# Approximate values from a learned model for known or invented materials (not calculations)

When the Ni2AsTe2 bilayer is calculated with ML-r2SCAN+rVV10 (remark: this method failed a lab check), the work of separation W_sep is 0.379 J m-2.
When Sr2MgIn6O12 in P-1 (300 K) is calculated with ML-r2SCAN, the isotopically pure lattice thermal conductivity is 4.3 W m-1 K-1.
When AlRh on SiO2 is calculated with ML-r2SCAN (remark: a learned potential made the glass; this method failed a lab check), the effective work function (EWF) is 4.20 eV.
We ran ML-r2SCAN on a TbH3(001) slab in Pmma (from the bulk band edges) (remark: 4f levels left out) and found that its IP is 4.10 eV.
We ran ML-r2SCAN with HSE06 band edges on Sb on S's site in MoSHN in P1 (remark: further charges may be stable) and found that its acceptor ionization energy (−/0) is 0.55 eV.
When a LiRh4Al3(110) slab in I4/mmm is calculated with ML-r2SCAN, the ΔE_S* (r2SCAN) is -2.12 eV.
We ran ML-r2SCAN on AlTa3O9 in C2/c and found that its isotropic average of the lattice thermal conductivity tensor at 300 K without isotopic disorder (phonon Boltzmann equation, r2SCAN meta-GGA) is 2.51 W m-1 K-1.
When the (010) surface plane of BiO(O2) in Cmcm is calculated with ML-r2SCAN, the surface energy per unit area is 0.18 J m-2.
When a Ca2SnN(010) slab in Cmcm is calculated with ML-r2SCAN, the vacuum work function is 3.90 eV.
When amorphous (Al2O3)0.545(HfO2)0.347(P2O5)0.107 is calculated with ML-r2SCAN with HSE06's shift (remark: a learned potential made the glass; this method failed a lab check), the predicted Tauc gap energy ET is 6.08 eV.
When Re3B on Ge(111) is calculated with ML-r2SCAN with HSE06 band edges (remark: this method failed a lab check), the Schottky barrier to the conduction band is 0.60 eV.
We ran ML-HSE06 on AgSn2Pd6Au2S2 in P2/m and found that its predicted band gap is 0.00 eV.
We ran ML-HSE06 + SOC on the Si0.34375Ge0.65625–Si0.5Ge0.5 heterointerface (substrate: Si0.5625Ge0.4375(110)) (remark: this method failed a lab check) and found that its Ec(Si0.5Ge0.5) - Ec(Si0.34375Ge0.65625) is -0.05 eV.
When Pt2CuZn5 in I4/mmm is calculated with ML-r2SCAN, the shear modulus μ is 46.6 GPa.
We ran ML-r2SCAN with HSE06's shift on amorphous Ni oxide (remark: a learned potential made the glass; this method failed a lab check) and found that its predicted Tauc gap energy ET is 4.15 eV.
We ran ML-r2SCAN with HSE06's shift on amorphous Ge5Te50Se45 (remark: a learned potential made the glass; this method failed a lab check) and found that its predicted Tauc gap energy ET is 0.74 eV.